Estimated by a model fitted to DFT

When Ge substituting for Al paired with a Cl atom at an interstitial site in α-Al2O3 is calculated with ML-HSE06 (remark: shallow levels aren't counted), the +1/0 charge-state transition energy above the VBM is 3.84 eV.
We ran estimated HSE06 on the 1NN complex of one B atom in place of a host Si atom with Fe substituting for Si in low quartz (SiO2) (remark: shallow levels aren't counted) and found that its transition level above valence band (-1/-2) is 3.7 eV.
When Al occupying one Zr site with Ta substituting for Zr as its nearest neighbour in baddeleyite (ZrO2) is calculated with estimated HSE06 (remark: shallow levels aren't counted), the thermodynamic charge transition level (+2/+1) from the valence band is 0.4 eV.
When the Li_i-O_i complex in o-HfO2 [Pca21] is calculated with ML-estimated HSE06 (remark: shallow levels aren't counted), the E(+2/+1) − E_VBM is 0.59 eV.
When F on O's site next to interstitial Fe in rock-salt MgO is calculated with ML-predicted HSE06 (remark: shallow levels aren't counted), the transition level above valence band (+1/0) is 6.34 eV.
When the B_Be-N_i pair in wurtzite BeO is calculated with surrogate HSE06 (remark: shallow levels aren't counted), the energy of the -4/-6 transition above the valence band top is 9.12 eV.
We ran ML-estimated HSE06 on a complex of substitutional Ti on the C site and the C_i defect at nearest-neighbour separation in 4H-SiC (remark: shallow levels aren't counted) and found that its thermodynamic charge transition level (+4/+3) from the valence band is 0.4 eV.
When Ba on Sc's site next to a vacancy of O in bixbyite Sc2O3 is calculated with ML-estimated HSE06 (remark: shallow levels aren't counted), the position of the 0/-1 level above the VBM is 4.79 eV.
We ran estimated HSE06 on the Ag_In-Zn_In pair in bixbyite In2O3 (remark: shallow levels aren't counted) and found that its thermodynamic charge transition level (+1/0) from the valence band is 0.65 eV.
We ran ML-predicted HSE06 on the Mn_i defect with a single In atom replacing Zn as its nearest neighbour in wurtzite ZnO (remark: shallow levels aren't counted) and found that its ε(+4/+3) referenced to the valence band edge is 0.09 eV.
We ran ML-estimated HSE06 on rhenium in place of one zirconium atom beside lanthanum in place of one zirconium atom in Hf0.5Zr0.5O2 in hafnia's polar orthorhombic form, with Hf and Zr in alternate (001) planes (remark: shallow levels aren't counted) and found that its energy of the -3/-4 transition above the valence band top is 5.25 eV.
When a nearest-neighbor pair of Sn on the La site and Ca in place of one La atom in hexagonal La2O3 [P-3m1] is calculated with ML-predicted HSE06 (remark: shallow levels aren't counted), the thermodynamic +1/0 level above the valence band is 0.71 eV.